Approximate values from a learned model for real and hypothetical materials:

We ran ML-r2SCAN+rVV10 on C₈H₅NO₃ [P2₁/c] and found that its m_h* is 6.5 m_e. When Li2RuN6 [Pmna] is calculated with ML-r2SCAN+U+rVV10, the m_h* is 1.92 m_e. We ran ML-DFT (r2SCAN) on Ga₇As₃O₁₈ [P2/m] and found that its m_h* is 4.5 m_e. We ran ML-DFT (r2SCAN) on Rb₃Tl₂Br₅F₃₀ [Immm] and found that its m_h* is 10.5 m_e.